Output of a DFT surrogate for known or invented materials.

MgCaSe2 [P-4m2], (100) surface by ML-r²SCAN+rVV10 -> surface energy 0.57 J/m2
monoclinic Bi<sub>3</sub>Ag<sub>2</sub>NaS<sub>6</sub> [C2/m, #12], V<sub>S</sub><sup>0</sup> center, in the sulfur-rich limit by ML-DFT (r2SCAN) -> defect formation energy 1.72 eV
Ti6CSe2 [P-62m] by ML-DFT (r2SCAN) -> energy of formation -0.82 eV/atom
SrCu<sub>2</sub>O<sub>2</sub>(101) [I4<sub>1</sub>/amd]/Cu<sub>2</sub>ZnSnS<sub>4</sub>(100) [I-4] heterojunction by ML-r²SCAN+rVV10 with HSE06 band edges -> valence offset (film less substrate) -0.15 eV